Estimates, from a fitted model

ML-estimated bandgap [electron volts]
NaPr(WO4)2: 4.2
Cs1.71Rb1.29Nb2AsSe11: 1.5
Zn5.42GaSn0.58O8: 3.0
SrGeSe2: 1.5
Ba3Br0.3036N0.6164O0.06Sb: 1.0
lead cerium chloride (PbCeCl4): 3.2
cesium niobium tungsten oxide (Cs3NbW3O13): 3.4
Hg0.192Cu1.728O0.9F0.18: 1.9